Estimates, from a fitted model

Columns: ML-estimated thermal expansion coefficient [10⁻⁶/K]; ML-estimated compression modulus [GPa]; ML-estimated fusion temperature [K]; ML-estimated coefficient of thermal conductivity [W m⁻¹ K⁻¹]; ML-estimated atomic volume [Å³]
Ba2Pd0.97Pt0.03O3: 11.3 100 1900 2.30 17.46
SrNdCuS4 (I4/mmm): 14.0 59 1300 1.15 21.9
SnCaBa: 17.6 29 1500 1.06 37.8
CrGaCoNi: 14.5 180 1400 9.8 12.00
Be2SbN3: 5.9 170 1700 23.7 9.78
CoNaSiO4: 12.3 90 1500 4.02 11.26
CoHSe2: 14.6 53 920 3.38 15.72
Cr0.097Mn0.873Ni0.02Ca0.01SiO3: 7.9 120 1500 3.01 11.51
Co2Se7S2O7: 20.0 25 670 2.17 18.89
Nd2RbHSO7: 18.4 75 1400 1.20 14.11
AlRbSe2: 25.3 19 1100 1.19 30.7
Mn2Al0.9Au0.1C: 12.1 140 1600 10.6 11.43
Fe1.98Pr0.02O3: 9.7 210 1700 9.5 10.16
CsGeBO4: 12.6 63 1400 3.56 14.74
Sr3S4: 14.2 49 1500 1.68 25.9
CoMgGe2 (Cmmm, no. 65): 14.3 100 1100 17.9 15.92
InCo3AsO7: 9.6 130 1700 3.53 11.73
Pb0.96Cd0.04Te: 20.4 41 1200 1.73 33.2
Sr0.75Ca0.25F2: 19.9 73 1600 3.63 15.43
BaIn2GeS6: 10.9 38 1300 0.82 24.9
K2Co3S4: 22.3 32 1300 2.42 21.0
Fe2Ni2O5: 9.9 180 1800 9.4 10.10
Zr2NSe: 9.2 170 2500 20.2 15.88
Zr0.95Ca0.05H2: 9.6 110 1400 23.8 9.43
Er4Ag5Si4O16F: 9.2 130 1500 1.33 12.73
Ca5H0.025I3O12.025F0.975: 20.1 57 1300 1.19 15.22
DyTaSr2O6: 7.9 150 2800 2.49 14.15
PdGaEu: 15.1 74 1200 22.4 21.2
O9Sr3Yb4: 10.0 120 2400 2.93 14.79
Gd2BaO4: 11.7 110 2300 1.76 16.25
Fe2N0.721C0.0398Mo0.1192: 16.0 190 1400 4.47 10.20
SCo2: 15.0 150 1300 4.15 12.16